Properties predicted by machine learning for possibly hypothetical materials (not simulated directly).

We ran ML-RPBE on a SnS(0 1 0) slab (#62) and found that its RPBE adsorption energy of H is 1.17 eV.
We ran ML-r²SCAN+rVV10 on Pm-3m MgPd(111) on P2/c YTaO4(001) (remark: this method failed a lab check) and found that its work of separation per unit area is 1.05 J m⁻².
We ran ML-DFT-r2SCAN on RuCa$_3$ (#8) and found that its resistivity ρ at 300 K is 36.3 uOhm cm.
We ran ML-DD-r²SCANH with spin-orbit coupling on NbO$_5$As (#9) and found that its predicted bandgap is 6.00 eV.
When the Mg(0001)–monolayer HfSe$_2$ interface is calculated with ML-r²SCAN+rVV10 with HSE06 band edges (remark: this method failed a lab check), the Schottky barrier Φ$_n$ is 0.19 eV.
We ran ML-DFT-r2SCAN on Ir$_{36}$Sn$_7$GaCr$_4$ (#123) and found that its plasma frequency ω$_p$ is 3.82 eV.
We ran ML-r²SCAN+rVV10 on Bi$_2$LuLiK$_2$ (#72) and found that its CBM effective mass is 1.10 mₑ.
When HfLu$_3$Cs$_3$O$_8$ (#176) is calculated with ML-DFT-HSE06 (remark: without LO-TO splitting), the maximum zone-center phonon frequency (no LO-TO splitting) is 661 cm^-1.
We ran ML-DFT-r2SCAN on SbY deposited on a-HfSiO$_4$ (remark: a learned potential made the glass) and found that its unrelaxed interfacial separation energy per unit area is 1.34 J m⁻².
We ran ML-r²SCAN+rVV10 with HSE06 band edges on Cd(0001) on top of wurtzite-structured BeO(10−10) and found that its Schottky barrier Φ$_n$ is 4.84 eV.
When a neutral missing Pd atom (VPd) in PdNiDy$_3$ (#12) (Pd-rich) is calculated with ML-DFT-r2SCAN, the defect formation enthalpy ΔH$_f$ is 2.35 eV.
We ran ML-DFT-HSE06 on VTlF$_6$ (#12) and found that its optical permittivity ε$_{opt}$ is 2.75.
When Cu$_2$Co$_3$Al$_6$NdLa$_9$ (#8) is calculated with ML-DFT-r2SCAN, the E$_f$ is -0.28 eV per atom.
When Zn$_2$SI$_2$ (#6) (temperature: 300) is calculated with ML-r²SCAN+rVV10, the isotropic average of the lattice thermal conductivity tensor at room temperature without isotopic disorder (phonon Boltzmann equation, r2SCAN meta-GGA) is 1.73 W/(m·K).
We ran ML-DFT-r2SCAN on Sn/Zn site exchange in Sn$_3$Zn$_6$Ca$_2$ (#189) (charge: 0) and found that its antisite pair formation energy (nearby sites) is 0.60 eV.
We ran ML-DFT-r2SCAN on Sc2Mn2GaCo9Cu (P1) and found that its bulk modulus B$_0$ is 146 GPa.